Estimates, from a fitted model

For each compound: ML-estimated lattice thermal conductivity [W/(m K)]; ML-estimated heat of formation [eV/atom]; ML-estimated Hill shear modulus [GPa]
Na₄Si₂S₅, 1.35, -1.22, 15.6
PtCs₂O₂, 2.51, -1.21, 20.3
Ag₀.₀₁Bi₂Se₀.₅Te₂.₅, 0.82, -0.19, 19.1
Yb₃GeSbTe₇, 0.62, -0.96, 20.5
TcIr2P2, 9.6, -0.54, 103
Sb6OsPt, 2.53, -0.31, 46.6
Cu₃SiP₇, 5.6, -0.22, 55
PdTi₃As, 6.3, -0.76, 63
Mg₂YbAs₂, 3.98, -1.07, 39.0
Co₂EuN₂, 11.4, -0.61, 66
CrSrS₂, 2.23, -1.58, 26.5
CuGe₂Pt, 2.18, -0.29, 51
Ni₃Rb₂Se₄, 1.88, -0.72, 11.0
cubic RuPdBi₆ (Im3̄), 0.79, -0.10, 17.2
Y₄Zn₂Ge₅Sn₂, 2.47, -0.66, 44.1
Zr5AgSb3, 3.94, -0.77, 62
Ag₂Se₀.₉₆S₀.₀₄, 0.219, -0.13, 13.0
InGeSi₂.₁₉Te₀.₈₁, 4.98, -0.10, 28.4
Sr11Zn6P12, 2.37, -1.03, 32.5
Yb₀.₉₄Fe₄Sb₁₁.₉₇As₀.₁, 1.23, -0.19, 53
CrGe₂, 3.52, -0.04, 85
HfNa₂Te₃, 0.80, -1.06, 14.4
S₀.₉Se₀.₁, 2.11, -0.02, 6.5
Hg₂Ni₂Ba, 1.96, -0.20, 21.6
SrMn₀.₆Cu₀.₄Sb₂, 1.38, -0.64, 26.2
Bi₁₁.₂₇Co₄La₀.₉₁Sb₀.₇, 0.96, -0.09, 29.0
CrSTe₃, 1.79, -0.30, 20.1
Li2Al4ZnGeS10, 3.77, -1.23, 26.1
KS₃, 1.28, -0.63, 8.5
CeGe₃Co₄S₉, 3.90, -0.72, 40.1
Rh₂GaTi, 7.7, -0.88, 86
cubic Nb₀.₈₆CoSb₀.₉₅As₀.₀₅ (F4̄3m), 4.19, -0.36, 75